Q: What does ML-r²SCAN+rVV10 give for amorphous Ge21S22Sb12Se45 (remark: a learned potential made the glass)?
A: The density is 4.02 g/cm^3.

Task: estimate the ML-r²SCAN with hybrid band edges result for a-Si0.7Lu0.3O1.85/SiGe (remark: a learned potential made the glass; this method failed a lab check).
Answer: conduction band offset E_c(Si0.7Lu0.3O1.85) − E_c(SiGe) 2.98 eV

Task: estimate the ML-r2SCAN meta-GGA result for an amorphous SiO2–HfO2 dielectric stack whose titanium oxide interlayer contains 3.6×10¹⁴ cations per square centimetre (remark: a learned potential made the glass; this method failed a lab check; the HfO2 is largely crystalline).
Answer: gate threshold voltage shift -0.090 V

Q: What does ML-r2SCAN meta-GGA give for Ti5Zn2C3 (R-3m, rhombohedral)?
A: The B_0 is 147 GPa.

Q: What does ML-r²SCAN+rVV10 give for Ba2Y2Se5 (Ama2)?
A: The predicted electronic band gap is 1.78 eV.

Task: estimate the ML-r2SCAN meta-GGA result for an isolated Pt impurity in calcium (I4/mmm, tetragonal).
Answer: solution energy relative to the elemental solute -1.61 eV

Q: What does ML-r2SCAN meta-GGA give for Ni3SnB (P6_3/mmc, hexagonal)?
A: The intraband plasma frequency is 4.18 eV.

Q: What does ML-HSE06 hybrid DFT give for LuAc2FeO6 (C2/m, monoclinic)?
A: The predicted electronic band gap is 3.76 eV.

Q: What does ML-HSE06 hybrid DFT give for the (01-11) Ca3B2WN6 surface (P-3m1, trigonal) (from the bulk band edges)?
A: The ionisation energy is 3.98 eV.

Q: What does ML-r2SCAN meta-GGA give for a Sr gate electrode on a-HfSiO4 (remark: a learned potential made the glass)?
A: The unrelaxed work of separation is 2.68 J/m^2.

Task: estimate the ML-r2SCAN meta-GGA result for amorphous Al51La29Ti20 oxide (remark: a learned potential made the glass).
Answer: DC dielectric constant 16.2

Task: estimate the ML-HSE06 hybrid DFT result for amorphous Si0.54Y0.4Ta0.06OxNy (N/(N+O) = 0.29) (remark: a learned potential made the glass).
Answer: predicted gap with tail states 4.26 eV

Q: What does ML-r²SCAN+rVV10 give for monolayer BiOBr on IrO2(110)?
A: The unrelaxed work of separation W_sep is 0.74 J/m^2.

Q: What does ML-r²SCAN+rVV10 with HSE06 band edges give for the YGe3(010) (Cmcm)/Ge(100) (Fd-3m) interface (remark: this method failed a lab check)?
A: The barrier height Φ_Bn is 0.67 eV.

Task: estimate the ML-r²SCAN+rVV10 result for ML h-BN supported on ZrSiTe.
Answer: unrelaxed work of separation W_sep 0.25 J/m^2

Q: What does ML-r²SCAN+rVV10 give for amorphous SnO2-ZnO-HfO2 (30 mol% ZnO and 14 mol% HfO2, balance SnO2) (remark: a learned potential made the glass)?
A: The Young's modulus of elasticity is 124 GPa.

Task: estimate the ML-r²SCAN+D4 result for Bi2TeSe2 (P-3c1, trigonal).
Answer: B_0 27.8 GPa

Q: What does ML-r²SCAN+rVV10 with HSE06 band edges give for monolayer α-In2Se3 (tetrahedral In down) on V(110) (remark: this method failed a lab check)?
A: The barrier height Φ_Bn is 0.55 eV.

Task: estimate the ML-r²SCAN+rVV10 result for amorphous Zr30N31F39 at 2.262 g/cm³ (remark: a learned potential made the glass).
Answer: formation energy E_f -2.60 eV per atom

Q: What does ML-RPBE give for the (31-1) Sc2Zr2Au3 surface (C2/m, monoclinic)?
A: The DFT (RPBE) adsorption energy for Cl* is -2.46 eV.

Task: estimate the ML-r²SCAN+rVV10 result for amorphous Li0.71B0.29OxNy (N/(N+O) = 0.24) (remark: a learned potential made the glass).
Answer: Young's modulus of elasticity 70 GPa

Task: estimate the ML-r2SCAN meta-GGA result for Mg2MnPd6 (P42/mnm).
Answer: intraband plasma frequency 4.20 eV

Task: estimate the ML-r2SCAN meta-GGA result for an Al gate electrode on a-SiO2 (remark: a learned potential made the glass).
Answer: unrelaxed work of separation 0.86 J/m^2

Task: estimate the ML-r²SCAN+U result for CaAgAsO4 (Cmcm, orthorhombic) (calculated at 300 K).
Answer: isotopically pure lattice thermal conductivity 2.76 W/m-K